ZrSiSe/Sb2Te3 monolayer contact by ML-r2SCAN+rVV10 => unrelaxed work of separation 0.31 J/m²
CaO2 in Pna21, #33 by ML-r2SCAN (remark: without LO-TO splitting) => highest zone-center phonon frequency 887 cm-1
In16Si7GeP16 in Cm by ML-r2SCAN+rVV10 => shear modulus 34.7 GPa
film of Ir(001) on rhombohedral trifluoride-type AlF3(10−10) by ML-r2SCAN+rVV10 with HSE06 band edges => electron barrier 3.37 eV
Cr2Sb3 in I41/acd, #142 by ML-r2SCAN => formation energy 0.00 eV/atom
glassy InGaAlZnOx (In:Ga:Al:Zn = 69:21:5:5) by ML-r2SCAN+rVV10 (remark: a learned potential made the glass) => formation energy -1.89 eV/atom
Au2HgSiTe2Se2 in C2, #5, Sn atom occupying a Si lattice site by ML-r2SCAN+rVV10 with HSE06 band edges (remark: further charges may be stable) => transition level above valence band (+1/0) 0.01 eV
(10-1) CsYGeS3 surface in P21/m, #11 by ML-r2SCAN => surface energy 0.26 J/m2